tetragonal YSi14Bi (P4/mmm, tetragonal)
functional: ML-DFT-r2SCAN
states at Fermi level with spin-orbit coupling: 0.202 per eV per atom

LuAg(CO3)2 (C2/c)
functional: ML-DFT-r2SCAN
hole mass (along c): 7.1 m_e

orthorhombic La3Co11 (Immm, orthorhombic)
functional: ML-r²SCAN+rVV10
net moment: 1.127 μB per atom

orthorhombic Sr2In2O5 (Ima2, orthorhombic), T = 300 K
functional: ML-r²SCAN+U
frequency below which heat is carried (90%): 184 cm-1